Surrogate-model predictions

Task: estimate the estimated r2SCAN+rVV10 result for the cubic PdGa(110)/orthorhombic InS(100) interface (remark: this method failed a lab check: work of separation).
Answer: ideal work of separation 1.01 J m-2

Q: What does estimated r2SCAN+rVV10 give for the hexagonal YSi2(10-11)/cubic LuIr2(100) interface?
A: The ideal work of separation is 3.67 J m-2.

Task: estimate the estimated r2SCAN+rVV10 result for Cmcm LaRh(010) on P-3m1 La2O2S(0001) (remark: this method failed a lab check: work of separation).
Answer: ideal work of separation 0.84 J m-2

Task: estimate the estimated r2SCAN+rVV10 result for the orthorhombic YGe(001)/hexagonal GaS(0001) interface (remark: this method failed a lab check: work of separation).
Answer: ideal work of separation 0.61 J m-2

Q: What does estimated r2SCAN+rVV10 give for P63/mcm Sc5Si3(10-10) on P63/mmc RhTe(10-10)?
A: The ideal work of separation is 2.48 J m-2.

Q: What does estimated r2SCAN+rVV10 give for the orthorhombic SiS2(100)/rhombohedral InBO3(10-11) interface?
A: The ideal work of separation is 0.28 J m-2.

Q: What does estimated r2SCAN+rVV10 give for the hexagonal Tm(0001)/cubic RuAl(111) interface?
A: The ideal work of separation is 4.55 J m-2.

Task: estimate the estimated r2SCAN+rVV10 result for Im-3m W(110) on P6222 CrSi2(10-10) (remark: this method failed a lab check: work of separation).
Answer: ideal work of separation 4.74 J m-2

Q: What does estimated r2SCAN+rVV10 give for the tetragonal CuBS2(101)/rhombohedral GaF3(01-12) interface?
A: The ideal work of separation is 0.65 J m-2.

Task: estimate the estimated r2SCAN+rVV10 result for the tetragonal ZrAl3(001)/orthorhombic CoB(210) interface.
Answer: ideal work of separation 3.91 J m-2

Q: What does estimated r2SCAN+rVV10 give for the hexagonal V2AlC(0001)/trigonal AlPO4(0001) interface (remark: this method failed a lab check: work of separation)?
A: The ideal work of separation is 2.35 J m-2.

Task: estimate the estimated r2SCAN+rVV10 result for P63/mmc La(0001) on P-6m2 MoP(10-10).
Answer: ideal work of separation 3.52 J m-2